Source of all values: a machine-learned model estimating the named method's output, not calculations or measurements. Some random noise has been added.

Within the ML-predicted r2SCAN+rVV10 approximation, the work of separation after relaxation for the Al3Sc(111)/WSi-terminated pentatungsten trisilicide (110) interface after the addition of 3.7 Mg atoms per square nanometre (remark: this method has passed no lab check, and failed one on pairs that react) takes the value about 2.2 J/m².
Within the ML-predicted DFT (r2SCAN) approximation, the work of separation after relaxation for the niobium(110)/hafnium silicate (101) interface with 1.3e15 atoms/cm² of B (remark: not checked against measurements) takes the value about 0.83 J/m².
System: the antimony(0001)-on-TaN-terminated ditantalum nitride (-12-11) interface carrying 5.9e14 O atoms per square centimetre (remark: not checked against measurements); functional: ML-predicted DFT (r2SCAN); work of adhesion (energy per area to part the interface into relaxed surfaces, leaving the impurity where the energy is lower): about 0.6 J/m².
For reference, the ML-predicted r2SCAN+rVV10 relaxed interfacial work of separation for niobium(110) on Ta-terminated tungsten carbide-type tantalum nitride (0001) with 7.2e14 Cl atoms per square centimetre between them (remark: this method has passed no lab check, and failed one on pairs that react) is 0.4 J/m².
Applied to the tungsten(110)/titanium nitride (001) interface after the addition of 2.8 atoms of S per square nanometre (remark: not checked against measurements), ML-predicted DFT (r2SCAN) gives the work of separation (relaxed separated slabs minus the joined interface, per unit area, with the impurity on its preferred side) as about 0.36 J/m².
